Estimates from a network trained on simulations for known or invented materials (not simulated directly):

[ML-r²SCAN] amorphous Ga21Ta15Se64 (remark: a learned potential made the glass): static k value = 14
[ML-r2SCAN+rVV10 with HSE06 band edges] Na3AlTe3 (Cmce), Te vacancy, in the growth that favours it most (remark: further charges may be stable): formation energy with the Fermi level at midgap = 1.8 eV
[ML-r²SCAN] tetragonal ScAlTiO5 (P4/nmm): formation energy from the elements = -3.4 eV per atom
[an ML model of a dielectric-dependent hybrid with spin–orbit coupling] LaInO3/KNbO3 on La0.5Bi0.5Ga0.75In0.25O3(001) (remark: this method failed a lab check): valence band offset (LaInO3 relative to KNbO3) = 0.2 eV
[ML-r²SCAN] amorphous Al0.76Sr0.15Zn0.09O0.539N0.561 (remark: a learned potential made the glass): static k value = 11
[ML-r²SCAN] Y3Ni2Ca7 (Cmmm): G-modulus = 14 GPa
[ML-r²SCAN] Na5(PO4)Te (P4/nmm): electron effective mass m* = 0.4 m_e
[ML-r²SCAN] Ge (111) covered by MoNi4: interface energy = 0.2 J/m²
[ML-r²SCAN] tetragonal ZrNbZn6 (P4/mmm), (212) face: surface formation energy = 1.8 J/m²
[ML-r2SCAN+rVV10] PtSe2 (0001) (P-3m1) on InI (001) (Cmcm), coincidence cell 3 (remark: this method failed a lab check): separation work = 0.3 J/m²
[ML-HSE06 with spin–orbit coupling] junction between InGaAs (In content 18.75%) and Ge, strained to InP (110) (remark: this method failed a lab check): conduction band offset (Ge relative to In0.1875Ga0.8125As) = 0.0 eV
[ML-r2SCAN+rVV10] F-43m ZnS(110) on P63/mmc Mo2GaC(0001) (remark: this method failed a lab check): separation work = 2.6 J/m²
[ML-r²SCAN] Na2BaTh2N4 (R-3m), (10-11) surface: surface formation energy = 0.7 J/m²
[ML-r2SCAN+rVV10] C2/m Ga2O3(100) on F-43m BP(100) (remark: this method failed a lab check): separation work = 1.4 J/m²
[ML-HSE] monoclinic Rb(OF2)(SbF6) (P21/c): estimated E_gap = 5.4 eV
[ML-r²SCAN] tetragonal BaZnTiTe4 (P-4): estimated E_gap = 1.0 eV
[ML-r2SCAN+U] Zn3MnO4 (I4/mmm), (100) surface: ionization potential = 4.2 eV
[ML-r²SCAN] orthorhombic YInS3 (Pnma), T/K = 300: κ_lat without phonon-isotope scattering = 1.5 W/(m·K)
[ML-r2SCAN+rVV10 with HSE06 band edges] F-43m BeSe(110) on Fm-3m BaTe(100): valence band offset (BeSe relative to BaTe) = -1.0 eV
[ML-r2SCAN+rVV10] Ta2C (01-11) (P-3m1) on TiO2 (100) (P42/mnm) (remark: this method failed a lab check): separation work = 1.9 J/m²
[ML-r2SCAN+rVV10] CuAu (101) coating on corundum-structured Ga2O3 (11−20) (remark: this method failed a lab check): ideal work of separation (W_sep) = 1.0 J/m²
[ML-r2SCAN with HSE06 band edges] Au2Bi on InGaP2(001) (remark: this method failed a lab check): Schottky barrier height for electrons = 1.0 eV
[ML-r2SCAN+rVV10 with HSE06 band edges] ZrO2 (110) (Pca21) contacted by Mo3B2 (201) (P4/mbm) (remark: this method failed a lab check): Schottky barrier height for electrons = 1.7 eV
[ML-r²SCAN] orthorhombic LiZnInAsP (Pmm2) (remark: without LO-TO splitting): highest-frequency Γ mode without LO–TO splitting = 370 cm⁻¹
[ML-r²SCAN] trigonal Zr17Si9Sb9 (P-3): formation energy from the elements = -0.8 eV per atom
[ML-rev-vdW-DF2] InGaGeIrS2 (Pca21): estimated E_gap = 0.0 eV
[ML-r²SCAN] a-HfO2 with a WBe overlayer (remark: a learned potential made the glass; this method failed a lab check): effective work function (EWF) = 3.8 eV
[ML-r2SCAN+rVV10 with HSE06 band edges] BaYAgSe3 (Cmcm), O on Se's site (remark: further charges may be stable): (0/-) defect level above the top of the valence band = 2.2 eV
[ML-r²SCAN] LiBeAl3P4 (P-43m): G-modulus = 53 GPa
[ML-HSE] trigonal Ba2Ra6CaTe9 (P31m): estimated E_gap = 2.5 eV
[ML-HSE] amorphous Si0.52Al0.48O1.091N0.446 (remark: a learned potential made the glass): estimated E_gap (incl. tail states) = 4.5 eV
[ML-r²SCAN] tetragonal CuHgZnAlTe4 (I-4), temperature: 300: lattice contribution to the thermal conductivity at 300 K (directional average, single isotope per element, r2SCAN + BTE) = 2.8 W/(m·K)